Estimates, from a fitted model

Columns: ML-estimated Debye characteristic temperature [kelvin]; ML-estimated total thermal conductivity [W m⁻¹ K⁻¹]; ML-estimated volume per atom [Å³]
Ce₂SnZn₁₆: 313 17.7 17.3
MgZrPd₂: 226 17.2 17.2
RbLu(MoO₄)₂: 251 2.35 16.7
TaLaPd2: 180 13.5 19.8
ZnCu3N: 296 13.0 11.7
ScV₂SiN: 579 11.8 13.0
Rb2InTa2: 133 6.4 35
V₀.₀₄Ta₀.₉₆: 254 41.3 17.9
LiCo₂P₂: 438 26.9 12.5
Pt₀.₆V₀.₄: 362 21.9 14.4
Cu₂.₈Ag₀.₂SbSe₄: 232 1.90 23
Ir₀.₉₈B₀.₀₂: 409 121 14.0
Sr₂Pb₂DyMn₃S₈: 248 0.86 23
ErCr6Ni6: 412 8.0 12.9
Ta₀.₉₃Fe₁.₀₇P: 466 8.7 12.7
NdAuCo₄Ge₂: 302 12.8 15.0